Estimates from a network trained on simulations for materials that may not exist (not calculations)

[ML-HSE] Cu2In2SeS3 (space group C2), Br on Se's site (remark: further charges may be stable): (1+/0) defect level above the top of the valence band = 1.07 eV
[ML-r2SCAN+rVV10 with HSE06 band edges] SbB15Se16 (space group Cm), I on Se's site (remark: further charges may be stable): (1+/0) defect level above the top of the valence band = 1.15 eV
[ML-r2SCAN+rVV10 with HSE06 band edges] cubic Sc3Au3Bi4 (space group I-43d), Au_i (remark: further charges may be stable): (1+/0) defect level above the top of the valence band = 0.74 eV
[ML-DD-RSH-CAM] tetragonal BaSr2AlO4F (space group I4/mcm), Si_Al (remark: further charges may be stable): (1+/0) defect level above the top of the valence band = 6.95 eV
[ML-HSE] AlN (space group P63mc), Li on Al's site (remark: further charges may be stable): (1+/0) defect level above the top of the valence band = 0.45 eV
[ML-HSE] tetragonal DyBi2O4I (space group P4/mmm), Te_I (remark: further charges may be stable; 4f levels left out): (1+/0) defect level above the top of the valence band = 0.47 eV
[ML-HSE] cuprite (copper(I) oxide), F_O (remark: further charges may be stable): (1+/0) defect level above the top of the valence band = 0.34 eV
[ML-r2SCAN+rVV10 with HSE06 band edges] Bi2O3 (space group C2/m), O vacancy (remark: further charges may be stable): (1+/0) defect level above the top of the valence band = 2.22 eV